Predictions of a model fitted to DFT for known or invented materials (not calculations)

Calculations on amorphous Ni77Ta23 with ML-DFT (r2SCAN) (remark: a learned potential made the glass) yield an average CN of 12.2.
Calculations on amorphous Nb65Co23Ta12 with ML-DFT (r2SCAN) (remark: a learned potential made the glass) yield an average CN of 12.7.
With ML-r2SCAN+rVV10, we obtain for a-Te-Ti-Si (27 at.% Ti and 24 at.% Si, balance Te) (remark: a learned potential made the glass) an average CN of 5.0.
With ML-r2SCAN+rVV10, we obtain for amorphous Sb63Se37 (remark: a learned potential made the glass) an average CN of 2.8.
With ML-r2SCAN+rVV10, we obtain for a-Se-Hf-Ga (35 at.% Hf and 17 at.% Ga, balance Se) (remark: a learned potential made the glass) an average CN of 6.4.
Calculations on a-SiB2.192N0.654 (density 2.611 g/cm³) with ML-r2SCAN+rVV10 (remark: a learned potential made the glass; the potential biases the coordination) yield an average CN of 4.6.
Calculations on Co-W-B metallic glass (31 at.% W and 20 at.% B, balance Co) with ML-DFT (r2SCAN) (remark: a learned potential made the glass) yield an average CN of 12.0.
Calculations on a-Si-O-B (27 at.% O and 11 at.% B, balance Si, density 2.470 g/cm³) with ML-r2SCAN+rVV10 (remark: a learned potential made the glass; the potential biases the coordination) yield an average CN of 3.6.
Calculations on amorphous As23Se39Te38 with ML-r2SCAN+rVV10 (remark: a learned potential made the glass) yield an average CN of 2.3.
With ML-DFT (r2SCAN), we obtain for Fe-B-Co-Hf metallic glass (24 at.% B, 8 at.% Co and 7 at.% Hf, balance Fe) (remark: a learned potential made the glass) an average CN of 12.0.
With ML-r2SCAN+rVV10, we obtain for amorphous Sb13Te47Se40 (remark: a learned potential made the glass) an average CN of 2.3.
Calculations on a-Fe-N (34 at.% N, balance Fe) with ML-DFT (r2SCAN) (remark: a learned potential made the glass) yield an average CN of 10.0.
Calculations on a-AsSb2Se7 with ML-r2SCAN+rVV10 (remark: a learned potential made the glass) yield an average CN of 2.4.
Calculations on a-B-P-Ta (41 at.% P and 6 at.% Ta, balance B) with ML-DFT (r2SCAN) (remark: a learned potential made the glass) yield an average CN of 6.5.
Calculations on Ni-B-Ga metallic glass (22 at.% B and 8 at.% Ga, balance Ni) with ML-DFT (r2SCAN) (remark: a learned potential made the glass) yield an average CN of 11.8.
Calculations on a-C-Ca-O (20 at.% Ca and 13 at.% O, balance C, density 3.056 g/cm³) with ML-r2SCAN+rVV10 (remark: a learned potential made the glass; the potential biases the coordination) yield an average CN of 4.4.